Estimates for ideal, clean interfaces

Compound	Method	Work of separation W$_{sep}$ [J/m²]
film of hexagonal TaS$_{2}$(0001) on hexagonal Pt$_{2}$Ge(11-21)	ML-predicted r²SCAN+rVV10	1.1